Machine-learning estimates, not calculations

Crystal & Space group & Case & Functional & Remark & Result \\
\hline
zincblende SiGe & F4̄3m & platinum-copper pair (Pt_Si–Cuᵢ), ordered alloy phase & ML-HSE06 & - & binding energy (positive if they attract) (Fermi level at the conduction band's bottom) 0.88 eV \\
beta-Ga2O3 & C2/m & Cd on Ga's site next to interstitial Fe & ML-predicted HSE06 & - & binding energy (positive if they attract) (between neutral defects) 3.46 eV \\
wurtzite GaN & - & gallium-hydrogen pair (Gaᵢ–Hᵢ) & ML-HSE06 & shallow levels aren't counted & transition level above valence band (+2/0) 2.55 eV \\
wurtzite AlN & P6₃mc & boron-tantalum pair (B_Al–Ta_Al) & ML-estimated HSE06 & - & binding energy (positive if they attract) (B_Al(0) + Ta_Al(-1) → B_Al–Ta_Al(-1)) 0.73 eV \\
3C-SiC & F-43m & Zn on C's site next to interstitial Fe & ML-estimated HSE06 & shallow levels aren't counted & transition level above valence band (0/-1) 1.87 eV \\
α-Al2O3 & R-3c & N on O's site next to Sn on Al's site & ML-HSE06 & - & binding energy (positive if they attract) (N_O(0) + Sn_Al(+1) → N_O–Sn_Al(+1)) 0.31 eV \\
α-SnO & - & chlorine-yttrium pair (Cl_O–Y_Sn) & estimated HSE06 & - & binding energy (positive if they attract) (Fermi level at the valence band's top) -0.28 eV \\
HfZrO4 & Pc & Fe on Zr's site next to Ga on Hf's site, an ordered alloy & ML-estimated HSE06 & - & binding energy (positive if they attract) (Fermi level at the host's own trapped hole's level) 0.25 eV \\
InGaAs2 & P-4m2 & Pt migration by the interstitial mechanism, ordered zinc-blende, charge 0 & surrogate r2SCAN & - & migration barrier 0.52 eV \\
rutile GeO₂ & P4₂/mnm & strontium-titanium pair (Sr_Ge–Ti_Ge) & ML-estimated HSE06 & - & binding energy (positive if they attract) (between neutral defects) 0.4 eV \\
ZnS & F-43m & Sb migration by the interstitial mechanism, zinc-blende, charge +1 & estimated r2SCAN & - & migration barrier 0.71 eV \\
ZrSiO4 & I41/amd & Mg on Si's site next to Zn on Si's site & ML-estimated HSE06 & shallow levels aren't counted & transition level above valence band (-1/-2) 1.81 eV \\
zinc-blende GaAs & F-43m & O on As's site next to O on As's site & surrogate HSE06 & - & binding energy (positive if they attract) (O_As(-1) + O_As(+1) → O_As–O_As(0)) 1.15 eV \\
fluorite-type CaF₂ & - & vacancy-mediated tellurium diffusion on the fluorine sublattice, charge state +2 & estimated HSE06 & - & migration barrier 2.16 eV \\
monoclinic ZrO₂ & - & gallium-oxygen pair (Ga_Zr–Oᵢ) & ML-HSE06 & - & binding energy (positive if they attract) (Ga_Zr(-1) + O_i(0) → Ga_Zr–O_i(-1)) 0.44 eV \\
2H-WS₂ & - & lithium-titanium pair (Li_W–Ti_W) & surrogate HSE06 & - & binding energy (positive if they attract) (Li_W(-1) + Ti_W(-2) → Li_W–Ti_W(-3)) -0.27 eV \\
HfO2 & Pca21 & C on O's site next to Lu on Hf's site & ML-estimated HSE06 & - & binding energy (positive if they attract) (Fermi level at the conduction band's bottom) -0.62 eV \\
rhombohedral YOF & - & migration of the titanium interstitial, charge state +2 & ML-predicted HSE06 & - & migration barrier 1.91 eV \\
diamond cubic Si & Fd-3m & interstitial K next to interstitial Na & ML-estimated HSE06 & - & binding energy (positive if they attract) (K_i(+1) + Na_i(+1) → K_i–Na_i(+2)) -0.27 eV \\
zincblende GaSb & - & vacancy-mediated tantalum diffusion on the gallium sublattice, charge state -2 & ML-estimated r2SCAN & - & migration barrier 1.8 eV \\
low quartz (SiO₂) & - & fluorine-chromium pair (F_O–Crᵢ) & surrogate HSE06 & - & binding energy (positive if they attract) (F_O(+1) + Cr_i(0) → F_O–Cr_i(+1)) 1.64 eV \\
cubic BAs & F4̄3m & aluminum-nickel pair (Al_B–Niᵢ) & ML-estimated HSE06 & - & binding energy (positive if they attract) (between neutral defects) 0.07 eV \\
diamond-cubic Ge & - & vacancy-mediated cobalt diffusion on the germanium sublattice, charge state -1 & ML-estimated r2SCAN & - & migration barrier 1.04 eV \\
ordered crystalline ZnGaInO₄ & - & migration of the vanadium interstitial, charge state +2 & ML-estimated HSE06 & - & migration barrier 1.12 eV \\